Estimated by a model fitted to DFT

Mn on Hf's site next to Sr on Hf's site in HfO2 in Pca21 was studied in surrogate HSE06, where its binding energy for Mn(Hf)• + Sr(Hf)× → (Mn(Hf)-Sr(Hf))• (> 0 is attractive) equals 0.68 eV.
Within ML-predicted HSE06, a pair made of a F dopant on a C site and a F dopant on a C site (FC–FC) in 4H-carborundum is found to have a binding energy for F(C)′ + F(C)× → (F(C)-F(C))′ (> 0 is attractive) of 2.27 eV.
Within ML-estimated HSE06, a pair made of a Te dopant on an O site and an O vacancy (TeO–VO) in theta-aluminum(III) oxide is found to have a binding energy for Te(O)× + V(O)′ → (Te(O)-V(O))′ (> 0 is attractive) of 1.04 eV.
A pair made of a B dopant on an Al site and a Nb dopant on an Al site (BAl–NbAl) in aluminium nitride was studied in ML-predicted HSE06, where its binding energy for neutral pair from neutral constituents (> 0 is attractive) equals 0.41 eV.